| formula | symmetry | theory | remark | result |
|---|---|---|---|---|
| rhombohedral CaLaO(OH)Se | R-3m, No. 166 | ML-optB86b-vdW | - | estimated band gap 2.36 eV |
| R-3m KLaO2 (10-14) on top of P4/mmm CoPt (101), lattice match 4 | - | ML-r2SCAN+rVV10 | this method failed a lab check | work of separation 1.24 J/m² |
| Pna2_1 ZnCl2 (110) on top of I-43d Bi4Si3O12 (100) | - | ML-r2SCAN+rVV10 | this method failed a lab check | work of separation 0.70 J/m² |
| tetragonal ZrBe16Si15As32 | P-4, No. 81 | ML-r²SCAN | - | bulk modulus 82 GPa |